Estimates, from a fitted model

# ML-estimated c-axis lattice constant [ångströms]; ML-estimated formation enthalpy [eV/atom]; ML-estimated bulk modulus K [GPa]
Nd3Ta3Zn2O14 (R-3m) 15.13, -3.18, 149
RbPdC2 (P42/mmc) 6.33, 0.12, 33.9
KCdCu7Te2Cl9O8 (P63/mmc) 13.31, -1.01, 28.5
Nd2Fe7.16Cr9.84 (R-3m) 10.93, 0.04, 120
Ti2.78Zr0.22SiC2 (P63/mmc) 18.70, -0.91, 181
Ce0.4Er0.6CuSn (P63mc) 8.29, -0.59, 77
NdNiMgAs2 (P-3m1) 8.87, -0.98, 76
K3AsS4 (potassium tetrathioarsenate) (P-421c) 7.49, -1.04, 18.4